Neural-network predictions:

We ran ML-r2SCAN with HSE06 band edges on Ru2B3 on GaP(001) (remark: this method failed a lab check) and found that its electron injection barrier is 1.2 eV.
When Na3PO4 (space group P-421c) is calculated with ML-DFT-r2SCAN (remark: without LO-TO splitting), the highest phonon wavenumber at q = 0 (without LO–TO splitting) is 1065 1/cm.
When the (20-21) surface plane of YS (space group P63/mmc) is calculated with ML-DFT-r2SCAN, the workfunction is 3.1 eV.
We ran ML-r2SCAN+rVV10 on Cs2SrU2S7 (space group I4/mmm) and found that its shear modulus of elasticity is 20 GPa.
We ran ML-r2SCAN+rVV10 on ZrTeSe2 (space group P21/m) (at 300 K) and found that its κ_lat without phonon-isotope scattering is 4 W/(m·K).
When an In0.3125Ga0.6875As0.125Sb0.875/InAs heterostructure, pseudomorphic on InAs(110) is calculated with ML-HSE06 + SOC (remark: this method failed a lab check), the conduction band offset of InAs with respect to In0.3125Ga0.6875As0.125Sb0.875 is -0.7 eV.
We ran ML-r2SCAN+rVV10 with HSE06 band edges on a Sb(0001) contact to 1L-ZrSe2 (remark: this method failed a lab check) and found that its electron injection barrier is 0.2 eV.
We ran ML-DFT-r2SCAN on Cs3Ir2H9 (space group R-3c) and found that its average linear thermal expansivity at T = 300 K is 29 ppm/°C.